Approximate values: calculated results with some random noise added.

For reference, the approximate DFT (r2SCAN) solute-vacancy binding energy (positive if they attract) for vacancy-mediated rhenium diffusion on the titanium sublattice in hexagonal Ti (P6₃/mmc, hcp) is 0.32 eV.
For vacancy-mediated chromium diffusion on the niobium sublattice in cubic Nb (Im-3m, bcc), the solute-vacancy binding energy (positive if they attract) expected from approximate DFT (r2SCAN) is about 0.23 eV.
The predicted solute-vacancy binding energy (positive if they attract) for vacancy-mediated gallium diffusion on the iridium sublattice in cubic Ir (Fm-3m, fcc), using approximate DFT (r2SCAN), is 0.1 eV.
The approximate DFT (r2SCAN) number for the solute-vacancy binding energy (positive if they attract) of vacancy-mediated nickel diffusion on the platinum sublattice in cubic Pt (Fm-3m, fcc) is -0.03 eV.
As for vacancy-mediated aluminum diffusion on the rhodium sublattice in cubic Rh (Fm-3m, fcc), the solute-vacancy binding energy (positive if they attract) with approximate DFT (r2SCAN) comes out at -0.02 eV.
For a system consisting of vacancy-mediated ruthenium diffusion on the molybdenum sublattice in cubic Mo (Im-3m, bcc), the approximate DFT (r2SCAN) solute-vacancy binding energy (positive if they attract) is 0.4 eV.
